Rough figures, taken from calculations and perturbed at random

## cuprite Cu2O, chlorine dopant on an oxygen site paired with a nitrogen dopant on an oxygen site
approximate hybrid DFT (HSE06) results
remark: Cl_O–N_O can rearrange into a lower defect
E(+/0) - E_VBM: -0.24 eV

## monoclinic ZrO2 (space group #14), niobium dopant on a zirconium site paired with fluorine in an interstitial position
approximate hybrid DFT (HSE06) results
remark: Nb_Zr–F_i can rearrange into a lower defect
acceptor ionization energy (0/-): 3.81 eV

## diamond-cubic Ge (space group #227), substitutional aluminum paired with substitutional boron
approximate hybrid DFT (HSE06) results
pairing energy (neutral pair from neutral constituents, positive if bound): -0.38 eV

## ordered Hf0.5Zr0.5O2 (space group #7), lanthanum dopant on a hafnium site paired with a lanthanum dopant on a zirconium site, ordered alloy
approximate hybrid DFT (HSE06) results
pairing energy (La_Hf^- + La_Zr^- -> (La_Hf-La_Zr)^2-, positive if bound): -0.16 eV

## wurtzite AlN (space group #186), calcium dopant on an aluminum site paired with a calcium dopant on an aluminum site
approximate hybrid DFT (HSE06) results
pairing energy (neutral pair from neutral constituents, positive if bound): 0.12 eV

## hexagonal GaN, arsenic dopant on a nitrogen site paired with a sulfur dopant on a nitrogen site
approximate hybrid DFT (HSE06) results
pairing energy (As_N^+ + S_N^+ -> (As_N-S_N)^2+, positive if bound): -0.13 eV

## beta-Ga2O3, molybdenum dopant on a gallium site
approximate hybrid DFT (HSE06) results
E(3+/2+) - E_VBM: 1.23 eV

## anatase TiO2 (space group #141), yttrium dopant on a titanium site paired with an yttrium dopant on a titanium site
approximate hybrid DFT (HSE06) results
pairing energy (neutral pair from neutral constituents, positive if bound): 0.44 eV

## monoclinic HfO2, carbon dopant on an oxygen site paired with hydrogen in an interstitial position
approximate hybrid DFT (HSE06) results
pairing energy (neutral pair from neutral constituents, positive if bound): 4.5 eV

## zinc-blende InP (space group F-43m), Cd on In's site next to N on P's site
approximate hybrid DFT (HSE06) results
pairing energy (neutral pair from neutral constituents, positive if bound): 0.54 eV

## alpha-quartz SiO2 (space group #154), tin dopant on a silicon site paired with a zirconium dopant on a silicon site
approximate hybrid DFT (HSE06) results
pairing energy (Sn_Si^0 + Zr_Si^0 + h⁺ -> (Sn_Si-Zr_Si)^+, positive if bound): 0.09 eV

## 4H-SiC (space group P63mc), Ge on Si's site next to Ti on Si's site
approximate hybrid DFT (HSE06) results
pairing energy (Ge_Si^0 + Ti_Si^- -> (Ge_Si-Ti_Si)^-, positive if bound): -0.01 eV

## Hf1 O4 Si1 (space group #141), phosphorus dopant on a silicon site paired with an yttrium dopant on a hafnium site
approximate hybrid DFT (HSE06) results
remark: some electrons of P_Si–Y_Hf(-4) may be the host's own; P_Si–Y_Hf(-4) may not be converged
E(2-/4-) - E_VBM: 7.3 eV

## Te1 Zn1 (space group #216), diffusion of the Na_Zn-V_Zn complex, zinc-blende, q=-3
approximate DFT (r2SCAN) results
remark: The guest and the vacancy have formal charges of one sign, so they may repel, and be kept together only by the definition; In r2SCAN a form with the empty site further from the guest, or the host further rearranged, lies up to 0.2 eV below the lowest compact form
energy barrier for three-dimensional migration: 0.93 eV

## SnO2 (space group P42/mnm), Pd migration by the interstitial mechanism, rutile, charge +2
approximate DFT (r2SCAN) results
migration barrier Em in the [0 0 1] direction: 0.71 eV

## Ca1 F2 (space group #225), La_i diffusion, fluorite-type, q=+3
approximate hybrid DFT (HSE06) results
energy barrier for three-dimensional migration: 3.16 eV

## C (space group #227), substitutional nitrogen paired with substitutional sulfur
approximate hybrid DFT (HSE06) results
remark: N_C–S_C(-1) has rearranged away from the named sites
pairing energy (N_C^- + S_C^0 -> (N_C-S_C)^-, positive if bound): 3.39 eV

## cubic Y2O3 (space group Ia-3), Hf on Y's site next to a vacancy of Y
approximate hybrid DFT (HSE06) results
remark: the host may rearrange around Hf_Y–v_Y(+2); the host may rearrange around v_Y(+1)
pairing energy (Hf_Y^+ + V_Y^+ -> (Hf_Y-V_Y)^2+, positive if bound): -0.2 eV

## alpha-Al2O3, magnesium dopant on an aluminum site paired with copper in an interstitial position
approximate hybrid DFT (HSE06) results
remark: Mg_Al–Cu_i can rearrange into a lower defect
pairing energy (EF = Ev + Eg/2, positive if bound): 0.68 eV

## zircon-type ZrSiO4, nitrogen dopant on an oxygen site paired with a phosphorus dopant on a silicon site
approximate hybrid DFT (HSE06) results
remark: N_O–P_Si(+6) may not be converged; N_O–P_Si(+5) may not be converged; the host may rearrange around N_O–P_Si(+5)
E(6+/5+) - E_VBM: 0.17 eV

## CuAu-I ordered InGaAs2 (space group P-4m2), Be on Ga's site next to Zn on Ga's site, an ordered alloy
approximate hybrid DFT (HSE06) results
pairing energy (neutral pair from neutral constituents, positive if bound): 0.09 eV

## bixbyite In2O3 (space group #206), tin dopant on an indium site paired with a tin dopant on an indium site
approximate hybrid DFT (HSE06) results
pairing energy (Sn_In^+ + Sn_In^+ -> (Sn_In-Sn_In)^2+, positive if bound): -0.16 eV

## InGaZnO4 (space group P2/m), Al on Ga's site next to Hf on In's site, an ordered alloy
approximate hybrid DFT (HSE06) results
pairing energy (neutral pair from neutral constituents, positive if bound): -0.1 eV

## molybdenite (MoS2) (space group #194), phosphorus dopant on a sulfur site paired with a molybdenum-site vacancy
approximate hybrid DFT (HSE06) results
remark: P_S–v_Mo(-1) can rearrange into a lower defect; P_S–v_Mo can rearrange into a lower defect
pairing energy (P_S^- + V_Mo^0 -> (P_S-V_Mo)^-, positive if bound): 1.54 eV

## 2H-WS2 (space group P63/mmc), Re on W's site
approximate hybrid DFT (HSE06) results
remark: the donor level of Re_W is probably too deep
acceptor ionization energy (0/-): 2.12 eV

## Ge1 O2 (space group #136), Fe_i diffusion, rutile, q=+3, unpaired electrons: 1
approximate DFT (r2SCAN) results
remark: By the program's test, r2SCAN's top is a crossing of two electronic states, and not a smooth saddle; If the spin changes on the way, to 3 unpaired electrons, the barrier in r2SCAN in the smaller cell could be as low as 1.03 eV; If the spin changes on the way, to 5 unpaired electrons, the barrier in r2SCAN could be as low as 0.42 eV; In HSE06 the form with 5 unpaired electrons is 0.19 eV lower, and its own barrier is 0.32 eV
migration barrier Em in the [0 0 1] direction: 1.73 eV

## beta-Si3N4, hafnium dopant on a silicon site paired with a nitrogen-site vacancy
approximate hybrid DFT (HSE06) results
E(+/0) - E_VBM: 2.31 eV

## O3 Sc2 (space group #206), Ag_i diffusion, bixbyite, q=+1
approximate hybrid DFT (HSE06) results
energy barrier for three-dimensional migration: 1.15 eV

## Si-I, substitutional nitrogen paired with substitutional zinc
approximate hybrid DFT (HSE06) results
pairing energy (N_Si^+ + Zn_Si^- -> (N_Si-Zn_Si)^0, positive if bound): 2.1 eV

## A-type La2O3, aluminum dopant on a lanthanum site paired with hydrogen in an interstitial position
approximate hybrid DFT (HSE06) results
pairing energy (EF = Ev + Eg/2, positive if bound): 0.72 eV

## Al1 As1 (space group #216), Ca_i diffusion, zinc-blende, q=+2
approximate DFT (r2SCAN) results
energy barrier for three-dimensional migration: 1.52 eV

## zinc-blende GaAs, magnesium dopant on a gallium site paired with an oxygen dopant on an arsenic site
approximate hybrid DFT (HSE06) results
pairing energy (neutral pair from neutral constituents, positive if bound): 2.29 eV